{"compound": "skutterudite IrAs3", "method": "ML-r²SCAN", "Froehlich coupling parameter of the electron polaron": 0.124}
{"compound": "ZnMg2Te3", "space_group": "Cc", "method": "ML-r2SCAN+rVV10 and r2SCAN", "Froehlich coupling parameter of the electron polaron": 0.43}
{"compound": "Rh2SiO5", "space_group": "Pnma", "method": "ML-r²SCAN", "Froehlich coupling parameter of the electron polaron": 0.79}
{"compound": "Na2BiSbS4", "space_group": "P21/m", "method": "ML-r2SCAN+rVV10 and r2SCAN", "Froehlich coupling parameter of the electron polaron": 1.53}
{"compound": "MgNa2SiSe4", "space_group": "I-42m", "method": "ML-r2SCAN+rVV10 and r2SCAN", "Froehlich coupling parameter of the electron polaron": 1.62}
{"compound": "AgLaTe2", "space_group": "P-421m", "method": "ML-r2SCAN+rVV10 and r2SCAN", "Froehlich coupling parameter of the electron polaron": 0.89}
{"compound": "V2Ca2O7", "space_group": "C2/m", "method": "ML-r²SCAN", "Froehlich coupling parameter of the electron polaron": 6.3}
{"compound": "AlSrB3O7", "space_group": "Cmme", "method": "ML-r²SCAN", "Froehlich coupling parameter of the electron polaron": 2.80}
{"compound": "Cs5In5Sb6S9", "space_group": "P-1", "method": "ML-r2SCAN+rVV10 and r2SCAN", "Froehlich coupling parameter of the electron polaron": 1.74}
{"compound": "YAsP4", "space_group": "P21/m", "method": "ML-r²SCAN", "Froehlich coupling parameter of the electron polaron": 0.182}
{"compound": "Al4ZnMg3O10", "space_group": "Pca21", "method": "ML-r²SCAN", "Froehlich coupling parameter of the electron polaron": 1.92}
{"compound": "MgAg2SiS4", "space_group": "I-42m", "method": "ML-r2SCAN+rVV10 and r2SCAN", "Froehlich coupling parameter of the electron polaron": 0.56}